Surrogate-model predictions

{"compound": "α-Al2O3", "system": "C_O-P_Al pair", "method": "ML-HSE06", "remark": "shallow levels aren't counted", "energy of the +2/+1 transition above the valence band top [eV]": 2.3}
{"compound": "hexagonal GaN", "system": "Te in place of one N atom next to interstitial Ga", "method": "ML-predicted HSE06", "remark": "shallow levels aren't counted", "+4/+2 level, VBM-referenced [eV]": 1.51}
{"compound": "α-quartz SiO2", "space_group": "P3221", "system": "complex of Sc in place of one Si atom and a missing O atom", "method": "surrogate HSE06", "remark": "shallow levels aren't counted", "transition level above valence band (+1/-1) [eV]": 4.2}
{"compound": "HfZrO4", "space_group": "Pc", "system": "F_O substitution next to interstitial copper, an ordered alloy", "method": "surrogate HSE06", "remark": "shallow levels aren't counted", "transition level above valence band (+3/+2) [eV]": 2.11}
{"compound": "rutile SnO2", "space_group": "P42/mnm", "system": "nearest-neighbor pair of yttrium on the tin site and indium in place of one tin atom", "method": "surrogate HSE06", "remark": "shallow levels aren't counted", "ε(+1/0) above the valence band maximum [eV]": 0.33}
{"compound": "monoclinic HfO2", "space_group": "P21/c", "system": "W_Hf substitutional defect paired with one Ta atom in place of a host Hf atom at nearest-neighbour distance", "method": "surrogate HSE06", "remark": "shallow levels aren't counted", "transition level above valence band (+1/0) [eV]": 4.5}
{"compound": "wurtzite BeO", "system": "nearest-neighbour pair of the P_Be substitutional defect and the O_i defect", "method": "surrogate HSE06", "remark": "shallow levels aren't counted", "(+3/+1) level measured from the valence band maximum [eV]": 2.04}
{"compound": "monoclinic ZrO2", "space_group": "P21/c", "system": "Ag atom occupying a Zr site paired with Si at a Zr site", "method": "surrogate HSE06", "remark": "shallow levels aren't counted", "+1/0 level, VBM-referenced [eV]": 0.57}